{"compound": "LiMg4GaIr6", "space_group": "Pbcm, No. 57", "method": "ML-r2SCAN", "estimated energy gap [eV]": 0.0}
{"compound": "RaRuO4", "space_group": "P2_1/c, No. 14", "method": "ML-r2SCAN", "shear modulus G [GPa]": 17}
{"compound": "CuZn(110) on Ta2O5(110) (B-type pentoxide structure)", "method": "ML-r²SCAN+rVV10 with HSE06 band edges", "ΦBn [eV]": 1.7}
{"compound": "ZnHfN2", "space_group": "C2221", "method": "ML-HSE06", "electronic part of the relative permittivity (εel)": 6.4}
{"compound": "germanium titanium tungsten oxide glass (Ti/(Ge+Ti+W) = 0.23, W/(Ge+Ti+W) = 0.22)", "method": "ML-r²SCAN+rVV10", "remark": "a learned potential made the glass", "modulus of elasticity [GPa]": 46}
{"compound": "a-Zr2Dy2O7/MoS2 monolayer insulator-semiconductor interface", "method": "ML-r²SCAN with hybrid band edges", "remark": "a learned potential made the glass; this method failed a lab check; 4f levels left out", "ΔEc (barrier for electrons) [eV]": 2.9}
{"compound": "(110)-oriented Be3GeO10 surface", "space_group": "P4_2mc, No. 105", "system": "from the bulk band edges", "method": "ML-r²SCAN+rVV10", "E_vac − E_VBM [eV]": 7.2}
{"compound": "β-Ga1.75In0.25O3/β-In0.5Al0.5GaO3 heterostructure on a (001) β-Al0.5Ga1.5O3 substrate", "method": "an ML model of a dielectric-dependent hybrid + SOC", "remark": "this method failed a lab check", "valence band lineup (β-In0.25Ga1.75O3 measured from β-Al0.5In0.5GaO3) [eV]": -0.2}
{"compound": "SrBe4SnO7", "space_group": "P21/m", "method": "ML-r²SCAN+rVV10", "electron effective mass [m_e]": 0.6}
{"compound": "Cs2PdH6", "space_group": "Fm-3m", "system": "(210) surface, from the bulk band edges", "method": "ML-HSE06", "E_vac − E_VBM [eV]": 6.0}
{"compound": "Ta3WMn2", "space_group": "P4/mmm, No. 123", "method": "ML-r2SCAN", "estimated energy gap [eV]": 0.0}
{"compound": "monolayer TiS3 on Ni(100)", "method": "ML-r²SCAN+rVV10", "work per unit area to rigidly separate the interface [J m⁻²]": 3.4}
{"compound": "a-Nb0.8Ca0.2O2.2/4H-SiC insulator-semiconductor interface", "method": "ML-r²SCAN with hybrid band edges", "remark": "a learned potential made the glass; this method failed a lab check", "ΔEc (barrier for electrons) [eV]": -0.2}
{"compound": "KSb0.25Nb0.75O3/Y0.5La0.5ScO3 heterostructure on a (001) Sr0.5Pb0.5TiO3 substrate", "method": "an ML model of a dielectric-dependent hybrid + SOC", "remark": "this method failed a lab check", "conduction band lineup (La0.5Y0.5ScO3 measured from KNb0.75Sb0.25O3) [eV]": 3.4}
{"compound": "GaAs/In0.4375Al0.125Ga0.4375As heterostructure on a (001) In0.75Al0.25As substrate", "method": "ML-HSE06 + SOC", "remark": "this method failed a lab check", "valence band lineup (GaAs measured from In0.4375Al0.125Ga0.4375As) [eV]": 0.2}
{"compound": "Ag2RuS3", "space_group": "C2/m, No. 12", "method": "ML-r²SCAN+rVV10", "estimated energy gap [eV]": 0.2}
{"compound": "CaCoSnO4", "space_group": "Imma, No. 74", "method": "ML-r²SCAN+U", "shear modulus G [GPa]": 36}
{"compound": "amorphous Si88Al7Mg5 oxide", "method": "ML-r2SCAN", "remark": "a learned potential made the glass", "formation energy per atom (ΔEf) [eV per atom]": -2.9}
{"compound": "(100)-oriented YFeO3 surface", "space_group": "Pnma, No. 62", "method": "an ML model of the study of adsorption in HSE06+D4 (starting from r²SCAN's structures)", "H adsorption energy (HSE06+D4) [eV]": -0.8}
{"compound": "Pd", "space_group": "Fm-3m", "system": "dilute Rh solute", "method": "ML-r2SCAN", "heat of solution with respect to the pure elemental solute [eV]": 0.2}
{"compound": "NiPd2Mg", "space_group": "P4/mmm, No. 123", "method": "ML-PBEsol", "formation energy from the elements [eV per atom]": -0.3}
{"compound": "(110)-oriented HfSnN surface", "space_group": "I4/mmm, No. 139", "method": "ML-r²SCAN+rVV10", "electron work function [eV]": 3.8}
{"compound": "Hf3Ge2SiO12", "space_group": "C2/c, No. 15", "method": "ML-r²SCAN+rVV10", "effective mass of a hole (m*h) [m_e]": 4}
{"compound": "BSiAlON glass (28.2 at.% B, 7.9 at.% Si, 7.9 at.% Al, 28 at.% O and 28 at.% N)", "method": "ML-r²SCAN with HSE06's shift", "remark": "a learned potential made the glass; this method failed a lab check", "estimated optical gap E_opt from Tauc extrapolation [eV]": 4.9}
{"compound": "Pr2Si2S7", "space_group": "R-3", "method": "ML-r2SCAN", "remark": "without LO-TO splitting", "top zone-centre optical mode [cm-1]": 574}
{"compound": "SiSeS", "space_group": "Cmmm", "system": "As on Se's site", "method": "ML-HSE06", "remark": "further charges may be stable", "acceptor level (1-/0) above Ev [eV]": 1.7}
{"compound": "BiMn3O8", "space_group": "P4_332, No. 212", "method": "ML-r²SCAN+U", "shear modulus G [GPa]": 66}
{"compound": "BaCe2ZnN4", "space_group": "Cmcm, No. 63", "method": "ML-r2SCAN", "effective mass of a hole (m*h) [m_e]": 1.7}
{"compound": "Ga0.375Al0.625As/Ga0.375In0.625P heterostructure on a (110) Ge substrate", "method": "ML-HSE06 + SOC", "remark": "this method failed a lab check", "valence band lineup (Al0.625Ga0.375As measured from In0.625Ga0.375P) [eV]": 0.1}
{"compound": "Ca2CoCu2ZnAs4", "space_group": "P3m1", "method": "ML-r2SCAN", "estimated energy gap [eV]": 0.0}
{"compound": "Fe4Ti2O9", "space_group": "P-1, No. 2", "system": "calculated at 300 K", "method": "ML-r²SCAN+U", "κL (isotopically pure) [W/mK]": 6}
{"compound": "ZnV2O6", "space_group": "P-31m, No. 162", "method": "ML-r²SCAN+rVV10", "remark": "without LO-TO splitting", "top zone-centre optical mode [cm-1]": 778}